Estimates for ideal, clean interfaces

We ran ML-r2SCAN+rVV10 on the I4/mcm Cr5B3(101)/Fm-3m DyH2(110) interface and found that its work of separation (WoS) is 2.99 J/m².

When the Cmc21 MoP2(010)/P4/mmm CoPt(001) interface is calculated with ML-r2SCAN+rVV10, the work of separation (WoS) is 3.68 J/m².

When the Fd-3m Ag2MoO4(111)/Fdd2 PdF4(110) interface is calculated with ML-r2SCAN+rVV10, the work of separation (WoS) is 1.66 J/m².

We ran ML-r2SCAN+rVV10 on the Fm-3m CdF2(110)/Cmcm CaPtO3(110) interface and found that its work of separation (WoS) is 1.62 J/m².

We ran ML-r2SCAN+rVV10 on P6322 Ni3N(0001) on Pm-3m Ba3SnO(111) and found that its work of separation (WoS) is 2.66 J/m².

When the P-6m2 WC(10-10)/Im-3m V(100) interface is calculated with ML-r2SCAN+rVV10, the work of separation (WoS) is 5.55 J/m².

We ran ML-r2SCAN+rVV10 on Pm-3m HoHg(100) on Fm-3m ThP(100) and found that its work of separation (WoS) is 2 J/m².

When the F-43m ZnS(100)/P-43m Cu3VSe4(100) interface is calculated with ML-r2SCAN+rVV10, the work of separation (WoS) is 1 J/m².

When the P63/mmc Co(0001)/Cmc21 BaMgF4(010) interface is calculated with ML-r2SCAN+rVV10 (remark: this method failed a lab check: work of separation), the work of separation (WoS) is 0.37 J/m².

We ran ML-r2SCAN+rVV10 on the Pm-3n Cr3Si(100)/P42/mnm TiO2(100) interface (remark: this method failed a lab check: work of separation) and found that its work of separation (WoS) is 2.02 J/m².

We ran ML-r2SCAN+rVV10 on the Pm-3m YPt3(110)/Pnma CuSbS2(001) interface (remark: this method failed a lab check: work of separation) and found that its work of separation (WoS) is 2.2 J/m².

When the Im-3m Cs(100)/P63/mmc Ti2AlN(0001) interface is calculated with ML-r2SCAN+rVV10, the work of separation (WoS) is 0.97 J/m².

When the Pnna BiTaO4(010)/Pca21 ZrO2(210) interface is calculated with ML-r2SCAN+rVV10, the work of separation (WoS) is 1.15 J/m².

We ran ML-r2SCAN+rVV10 on the I4/mmm Na2HgO2(001)/P3121 GeO2(10-11) interface and found that its work of separation (WoS) is 1.05 J/m².

We ran ML-r2SCAN+rVV10 on the Fddd TiSi2(111)/P-6m2 TaN(10-10) interface and found that its work of separation (WoS) is 1.53 J/m².

We ran ML-r2SCAN+rVV10 on Fm-3m TaN(100) on P4/mmm TiAl(110) and found that its work of separation (WoS) is 2.66 J/m².

When the Pm-3m ZrRh3(111)/Pm-3m ThTe(110) interface is calculated with ML-r2SCAN+rVV10, the work of separation (WoS) is 3.13 J/m².

When the P21/m NbSe3(001)/Pm-3m Ca3SnO(100) interface is calculated with ML-r2SCAN+rVV10 (remark: this method failed a lab check: work of separation), the work of separation (WoS) is 1.32 J/m².

When I4/m Zr5Te4(100) on C2/c GdNbO4(010) is calculated with ML-r2SCAN+rVV10 (remark: this method failed a lab check: work of separation), the work of separation (WoS) is 0.67 J/m².

When P63/mcm Zr5Ge3(10-10) on Pnma SrSnO3(001) is calculated with ML-r2SCAN+rVV10 (remark: this method failed a lab check: work of separation), the work of separation (WoS) is 4.18 J/m².

When the Pnma PtSi(011)/P-6m2 MoP(10-11) interface is calculated with ML-r2SCAN+rVV10, the work of separation (WoS) is 2.78 J/m².

We ran ML-r2SCAN+rVV10 on R-3m CdCN2(11-20) on I-42d CuBSe2(101) and found that its work of separation (WoS) is 1.19 J/m².

When the Pm-3m SrTl(111)/P63mc GaN(0001)B interface is calculated with ML-r2SCAN+rVV10 (remark: this method failed a lab check: work of separation), the work of separation (WoS) is 2.62 J/m².

We ran ML-r2SCAN+rVV10 on the P-3m1 Ag2F(10-10)/P-3m1 Ag2BaS2(0001) interface (remark: this method failed a lab check: work of separation) and found that its work of separation (WoS) is 0.97 J/m².